Rough figures, taken from calculations and perturbed at random.

Our approximate r2SCAN+rVV10 with HSE06 band edges estimate of the conduction band offset (MoSi2N4 relative to Mo0.5W0.5Se2) for MoSi2N4/Mo0.5W0.5Se2 bilayer is about 0.22 eV.
Here the conduction band offset (Bi2Te3 relative to PbI2) for Bi2Te3/PbI2 bilayer is given by approximate r2SCAN+rVV10 with HSE06 band edges as about -0.34 eV.
In the approximate r2SCAN+rVV10 with HSE06 band edges description of SnS2/Bi2Se3 bilayer, the conduction band offset (SnS2 relative to Bi2Se3) is 0.66 eV.
In this work, the conduction band offset (MoSeS relative to ZrSe2) for MoSeS/ZrSe2 bilayer at the approximate r2SCAN+rVV10 with HSE06 band edges level is 0.4 eV.
The conduction band offset (MoSTe relative to Mo0.75W0.25S2) for MoSTe/Mo0.75W0.25S2 bilayer, according to approximate r2SCAN+rVV10 with HSE06 band edges, is about 1.06 eV.
With the approximate r2SCAN+rVV10 with HSE06 band edges functional, the conduction band offset (HfNBr relative to MoTe2) for HfNBr on MoTe2 works out to about -0.57 eV.
